ML-r2SCAN+U gives triclinic Co3Cr4(AsO4)6 (P-1) (at a temperature of 300 K) a median vg (heat carriers) of 3.48 km s⁻¹.
ML-r2SCAN+U+rVV10 gives monoclinic NiBi2F8 (C2) a total magnon bandwidth W_mag of 1.55 meV.
ML-r2SCAN+rVV10 with HSE06 band edges gives a fluorine-for-selenium substitution in cubic ordered ZnS0.75Se0.25 (P-43m) (growth conditions giving the lowest defect formation energy) (remark: further charges may be stable) a formation energy E_f of the defect with charge -1 for a Fermi level at the top of the valence band of 4.09 eV.
ML-DFT-r2SCAN gives Sr3C4Ir2 (P4/mmm) a DOS at the Fermi level (SOC included) of 0.265 per eV per atom.